Surrogate-model predictions

Cd(0001) on WSi-ended W5Si3(110) (W5Si3 structure)
functional: estimated r²SCAN+rVV10
remark: this method has passed no lab check, and failed one on pairs that react
work of separation W_sep: 2.34 J/m²